Values estimated by a neural network.

Calculations on Zn_{i} in Sr2ZnO3 in Cmc2_1 (in the growth that favours it most) with ML-r²SCAN with HSE06 band edges (remark: further charges may be stable) yield an energy of defect formation with the Fermi level at the gap centre of 1.46 eV.
With ML-r²SCAN with HSE06 band edges, we obtain for Te on Sb's site in TbPtSb in F-43m (in the growth that favours it most) (remark: further charges may be stable) an energy of defect formation with the Fermi level at the gap centre of 0.71 eV.
With an ML model of the study of a defect (r²SCAN, against HSE06's band edges), we obtain for Ga_{Cu} in LiCu3Cd6Ga4S14 in C2 (remark: further charges may be stable) an E_form (mid-gap Fermi level, growth conditions favoring the defect) of 0.57 eV.
Calculations on Sn_{In} in Sr2InAlSe5 in Cmc2_1 (in the growth that favours it most) with ML-r²SCAN+rVV10 with HSE06 band edges (remark: further charges may be stable) yield an energy of defect formation with the Fermi level at the gap centre of 0.23 eV.